Surrogate-model predictions

When cubic MgAu(110) on a monoclinic zirconium tritelluride (10-1) substrate is calculated with ML-estimated r²SCAN+rVV10, the work of separation is 1.1 J/m².

When P-3m1 ZrTe2(0001) on P21/m Zn3Mo2O9(001) is calculated with ML-estimated r²SCAN+rVV10 (remark: this method failed a lab check: work of separation), the work of separation is 0.24 J/m².

When cubic tantalum carbide (100) on a tetragonal bismuth oxytelluride (101) substrate is calculated with ML-estimated r²SCAN+rVV10 (remark: this method failed a lab check: work of separation), the work of separation is 0.75 J/m².

We ran ML-estimated r²SCAN+rVV10 on body-centered tetragonal indium(110) on a cubic rubidium sulfide (111) substrate (remark: this method failed a lab check: work of separation) and found that its work of separation is 0.43 J/m².

We ran ML-estimated r²SCAN+rVV10 on cubic Ir3Ge7(110) on a cubic indium arsenide (110) substrate (remark: this method failed a lab check: work of separation) and found that its work of separation is 1.51 J/m².

We ran ML-estimated r²SCAN+rVV10 on hexagonal ruthenium(10-11) on a cubic LuPd(111) substrate and found that its work of separation is 3.74 J/m².

We ran ML-estimated r²SCAN+rVV10 on P-AuBr(001) on a zinc-blende zinc telluride (110) substrate and found that its work of separation is 0.19 J/m².

When orthorhombic Pd3S(001) on a hexagonal cadmium(0001) substrate is calculated with ML-estimated r²SCAN+rVV10, the work of separation is 2.38 J/m².

We ran ML-estimated r²SCAN+rVV10 on trigonal Sb2Te(0001) on an orthorhombic Ta3S2(010) substrate and found that its work of separation is 0.27 J/m².

When cubic thorium mononitride (100) on a trigonal magnesium iodide (01-11) substrate is calculated with ML-estimated r²SCAN+rVV10 (remark: this method failed a lab check: work of separation), the work of separation is 0.68 J/m².

When hexagonal terbium(0001) on a cubic lithium telluride (111) substrate is calculated with ML-estimated r²SCAN+rVV10 (remark: this method failed a lab check: work of separation), the work of separation is 1.01 J/m².

When orthorhombic Ag3Sn(001) on a cubic rhodium silicide (111) substrate is calculated with ML-estimated r²SCAN+rVV10, the work of separation is 2.33 J/m².

When cubic LuRh2(110) on a B2 HoMg(100) substrate is calculated with ML-estimated r²SCAN+rVV10, the work of separation is 3.65 J/m².

When L21 Co2MnAl(111) on a fcc copper(110) substrate is calculated with ML-estimated r²SCAN+rVV10, the work of separation is 3.8 J/m².

We ran ML-estimated r²SCAN+rVV10 on tetragonal iron palladium (101) on a cubic aluminum phosphide (110) substrate (remark: this method failed a lab check: work of separation) and found that its work of separation is 2.03 J/m².

When cubic calcium sulfide (100) on an orthorhombic tetraindium triselenide (010) substrate is calculated with ML-estimated r²SCAN+rVV10, the work of separation is 0.34 J/m².

We ran ML-estimated r²SCAN+rVV10 on monoclinic hexaindium heptasulfide (001) on a rhombohedral RbLaSe2(0001) substrate and found that its work of separation is 0.25 J/m².

We ran ML-estimated r²SCAN+rVV10 on orthorhombic strontium zirconate (010) on a tetragonal zinc gallium telluride (001) substrate and found that its work of separation is 1.15 J/m².

When pyrochlore bismuth ruthenate (100) on a face-centered cubic silver(110) substrate is calculated with ML-estimated r²SCAN+rVV10, the work of separation is 1.39 J/m².

When stannite Cu2CdSnTe4(001) on an orthorhombic ruthenium diantimonide (010) substrate is calculated with ML-estimated r²SCAN+rVV10, the work of separation is 0.6 J/m².

When Pb(111) on KCl(110) (rock salt structure) is calculated with ML-estimated r²SCAN+rVV10 (remark: this method failed a lab check: a work of adhesion's change between two substrates), the work of separation is 0.29 J/m².

We ran ML-estimated r²SCAN+rVV10 on hexagonal technetium(10-10) on a cubic TaIr3(110) substrate and found that its work of separation is 4.98 J/m².

We ran ML-estimated r²SCAN+rVV10 on Td-TaIrTe4(001) on a face-centered cubic nickel(111) substrate and found that its work of separation is 1.63 J/m².

When cubic LaPd3(111) on a cubic lanthanum(111) substrate is calculated with ML-estimated r²SCAN+rVV10, the work of separation is 2.28 J/m².

We ran ML-estimated r²SCAN+rVV10 on trigonal silver subfluoride (10-10) on a cubic vanadium nitride (100) substrate and found that its work of separation is 1.87 J/m².

When orthorhombic AuSn4(010) on an orthorhombic Te2SO7(010) substrate is calculated with ML-estimated r²SCAN+rVV10 (remark: this method failed a lab check: work of separation), the work of separation is 0.22 J/m².

When iron(110) in contact with molybdenum mononitride (10−10) (δ-MoN type) is calculated with ML-estimated r²SCAN+rVV10 (remark: this method has passed no lab check, and failed one on pairs that react), the work of separation is 3.49 J/m².

We ran ML-estimated r²SCAN+rVV10 on orthorhombic Pt2Ge3(100) on a tetragonal lanthanum oxyfluoride (101) substrate (remark: this method failed a lab check: work of separation) and found that its work of separation is 0.79 J/m².

When Fm-3m LiCl(100) on F-43m GaSb(110) is calculated with ML-estimated r²SCAN+rVV10, the work of separation is 0.21 J/m².

We ran ML-estimated r²SCAN+rVV10 on Pnma NiSi(001) on R-3m RbErO2(10-14) (remark: this method failed a lab check: work of separation) and found that its work of separation is 1.43 J/m².

We ran ML-estimated r²SCAN+rVV10 on Pm-3m SrTl(110) on I4/m CsAgO(110) (remark: this method failed a lab check: work of separation) and found that its work of separation is 0.85 J/m².

When Fd-3m ZnAl2O4(100) on P4mm BaTiO3(100) is calculated with ML-estimated r²SCAN+rVV10, the work of separation is 2.34 J/m².